Machine-learning estimates, not calculations

compound	space group	case	functional	remark	result
wurtzite ZnO	P63mc	Y_Zn-H_i complex	surrogate HSE06	-	pair binding energy (Y_Zn(+1) + H_i(+1) + 2 e⁻ → Y_Zn–H_i(0)) -0.24 eV
InGaZnO4	P2/m	1NN complex of substitutional Ag on the In site with Ta substituting for Zn, an ordered alloy	ML-predicted HSE06	-	binding energy (positive if they attract) (between neutral defects) 4.94 eV
rutile TiO2	P42/mnm	Mg_Ti-C_i pair	surrogate HSE06	-	charge-conserving binding energy for Mg_Ti(-2) + C_i(-1) → Mg_Ti–C_i(-3) 0.1 eV
SiC	-	vacancy-mediated Sr_Si (V_Si partner) in the +2 charge state, 4H	ML-estimated r2SCAN	-	diffusion barrier 5.02 eV
α-quartz SiO2	-	vacant Si site beside a Sn_Si substitution	ML-predicted HSE06	-	binding energy (positive if they attract) (between neutral defects) 1.53 eV
orthorhombic Si2N2O	-	interstitially diffusing F with charge +1	estimated HSE06	-	activation energy for migration 1.73 eV
HfZrO4	Pc	single N interstitial adjacent to Zn at a site normally held by Zr, an ordered alloy	ML-predicted HSE06	-	binding energy (positive if they attract) (Fermi level at mid-gap) 0.62 eV
zinc-blende GaP	F-43m	Be_Ga-Te_P complex	ML-estimated HSE06	-	binding energy for all-neutral constituents 2.94 eV
hexagonal La2O3	-	nearest-neighbour pair of S at a site normally held by O and Br on the O sublattice	surrogate HSE06	-	binding energy of the pair in charge state +7 -0.11 eV
β-Ga2O3	-	complex of a Ti_Ga substitution and a K atom at an interstitial site	ML-estimated HSE06	-	complex binding energy with E_F at the host's own trapped hole's level -0.32 eV
h-BN	P63/mmc	aluminum at a boron site next to rhenium at a boron site	ML-HSE06	-	neutral complex dissociation energy 0.67 eV
tungstenite (WS2)	P63/mmc	Si substituting for S with Re on the W sublattice as its nearest neighbour	ML-predicted HSE06	-	energy released by the reaction Re_W(+1) + Si_S(-1) → Re_W–Si_S(0) 0.95 eV
c-Si	-	interstitial Si paired with one F atom in place of a host Si atom at nearest-neighbour distance	ML-HSE06	-	binding energy (positive if they attract) (Fermi level at the valence band's top) 2.35 eV
SiGe, ordered as zinc blende (the real alloy is random)	-	Sn substituting for Ge paired with the Nb_Si substitutional defect at nearest-neighbour distance	ML-predicted HSE06	-	stabilization energy of the pair in Nb_Si(+1) + Sn_Ge(0) → Nb_Si–Sn_Ge(+1) 0.21 eV
tetragonal rutile SnO2	-	Ca on Sn's site next to Ti on Sn's site	ML-estimated HSE06	shallow levels aren't counted	0/-1 charge-state transition energy above the VBM 1.01 eV
MgO	Fm-3m	complex of a Cr_i interstitial and an extra, interstitial Na atom	surrogate HSE06	-	fixed-charge binding energy for Cr_i(+2) + Na_i(+1) → Cr_i–Na_i(+3) -0.62 eV
cubic In2O3	-	Be on In's site next to Be on In's site	ML-estimated HSE06	-	reaction energy gain for Be_In(+1) + Be_In(+1) → Be_In–Be_In(+2) 1.02 eV
θ-Al2O3	C2/m	nearest-neighbour configuration of Ca at a site normally held by Al and the C_i defect	surrogate HSE06	-	complex binding energy for total charge -2 -0.06 eV
hexagonal GaN	-	complex of Nb on the Ga site and Si substituting for N	ML-HSE06	shallow levels aren't counted	+2/+1 transition level relative to the CBM (downward) 2.79 eV
beta-N4Si3	-	pair made of O in an interstitial position and vanadium in an interstitial position	surrogate HSE06	-	binding energy (positive if they attract) (O_i(-2) + vanadium_i(+1) → O_i–vanadium_i(-1)) 2.24 eV
monoclinic ZrO2	P21/c	Na-on-Zr substitution and a single Fe interstitial side by side	ML-estimated HSE06	shallow levels aren't counted	thermodynamic +2/0 level above the valence band 0.88 eV
C	Fd-3m	Mn_C-O_C complex	surrogate HSE06	-	pair binding energy at total charge -1 5.45 eV
bulk 2H-WSe2	-	single Sn atom replacing W and P on the Se sublattice on neighbouring sites	estimated HSE06	shallow levels aren't counted	transition level above valence band (-1/-2) 0.85 eV
w-AlN	-	As_N-Ti_Al pair	ML-predicted HSE06	-	charge-conserving binding energy for As_N(+1) + Ti_Al(+1) → As_N–Ti_Al(+2) -0.23 eV